| Compound | Space group | Case | Method | Remark | Result |
|---|---|---|---|---|---|
| strontium stannate | Pnma | Hᵢ | ML-DD-RSH-CAM | further charges may be stable | (0/+) defect level above the top of the valence band 4.84 eV |
| In0.0625Al0.875Ga0.0625N/Al0.6875Ga0.3125N on GaN(10−10) | - | - | ML-HSE06 + SOC | this method failed a lab check | conduction band step from In₀.₀₆₂₅Al₀.₈₇₅Ga₀.₀₆₂₅N to Al₀.₆₈₇₅Ga₀.₃₁₂₅N -0.04 eV |
| Ba4GeSi | R-3m | (10-14) surface | ML-RPBE | - | RPBE adsorption energy of OH -1.62 eV |
| niobium nitride (100)/single-layer bismuth oxyiodide contact | - | - | ML-r²SCAN+rVV10 with HSE06 band edges | this method failed a lab check | n-type Schottky barrier -0.77 eV |
| interface of potassium niobate with KTaₓNb₁₋ₓO₃ (x = 0.5), (001) orientation, at the in-plane lattice constant of Sr₀.₅Pb₀.₅Hf₀.₅Sn₀.₅O₃ | - | - | an ML model of a dielectric-dependent hybrid + SOC | this method failed a lab check | conduction band step from KNbO₃ to KTa₀.₅Nb₀.₅O₃ 0.23 eV |
| Ni₆SiB₂ (103) | Immm | - | ML-r²SCAN | - | meta-GGA (r2SCAN) adsorption energy for *H -0.66 eV |
| a-Y₀.₉₄Zr₀.₀₆O₁.₅₃ | - | - | ML-r²SCAN with HSE06's shift | a learned potential made the glass; this method failed a lab check | predicted E_Tauc 5.20 eV |
| a-Se₅₃Si₄₇ | - | - | ML-HSE06 | a learned potential made the glass | predicted energy gap excluding band tails 2.53 eV |